Within ML-DFT (r2SCAN), Al2CuSi4Ni24Ge2 in Amm2, orthorhombic is found to have an estimated band gap of 0.00 eV.